# Estimates from a network trained on simulations for materials that may not exist

- stack of two TaO₂I monolayers: ML-r2SCAN+rVV10 (remark: this method failed a lab check) work of separation 0.275 J/m^2
- amorphous Ge16Ga11S63Se10: an ML model of a learned potential density 2.80 g/cm3
- (301)-oriented LaPd₈ surface (I4/mmm, No. 139): ML-r²SCAN work function φ 4.34 eV
- (001)-oriented Y₆Co₂Ga surface (Immm, No. 71): ML-RPBE RPBE adsorption energy of H -0.90 eV
- (213̄0)-oriented Ti₃Nb₄AlSi₄B₆ surface (P31m, No. 157): an ML model of the study of adsorption in HSE06+D4 (starting from r2SCAN's structures) energy change on fluorine adsorption using the HSE06 hybrid functional with Grimme's D4 dispersion -2.10 eV
- RhPdCu₂ (Fm3̄m, No. 225): ML-r²SCAN modulus of rigidity (G) 55 GPa
- (011)-oriented LiBeTl₄F₇ surface (Imma, No. 74), from the bulk band edges: ML-HSE06 IP 6.46 eV
- monolayer α-In2Se3 (octahedral In down) on Ni(111): ML-r2SCAN+rVV10 Wad (unrelaxed) 1.91 J/m^2
- La₂SnCl₂ (P3̄m1, No. 164): ML-r2SCAN+rVV10 r2SCAN-BTE orientationally averaged lattice thermal conductivity at 300 K in the isotopically pure limit 3.4 W m⁻¹ K⁻¹
- In₀.₅Al₀.₁₈₇₅Ga₀.₃₁₂₅As–In₀.₄₃₇₅Al₀.₅₆₂₅As₀.₄₃₇₅P₀.₅₆₂₅ heterointerface, coherently strained to (001)-oriented In₀.₂₅Al₀.₇₅As: ML-HSE06 + SOC (remark: this method failed a lab check) conduction band offset (In₀.₄₃₇₅Al₀.₅₆₂₅As₀.₄₃₇₅P₀.₅₆₂₅ relative to In₀.₅Al₀.₁₈₇₅Ga₀.₃₁₂₅As) 0.50 eV
- PrB₂O₄At (P1̄, No. 2): ML-HSE06 high-frequency dielectric constant ε∞ 3.74
- Nb₂CuSi₂ (Immm, No. 71): ML-r2SCAN+rVV10 modulus of rigidity (G) 114 GPa
- (100)-oriented Sn₂GaScSe₅ surface (Cmc2₁, No. 36), from the bulk band edges: ML-r2SCAN+rVV10 IP 5.14 eV
- Rb2NaMn2CdP2O11 (C2/m): ML-HSE06 estimated energy band gap 2.60 eV
- amorphous Sc36Fe28Ta20Sr16 oxide: ML-r²SCAN (remark: a learned potential made the glass) static relative permittivity εr 17.6
- stack of two Nb₂SnS₆ monolayers: ML-r2SCAN+rVV10 (remark: this method failed a lab check) work of separation 0.316 J/m^2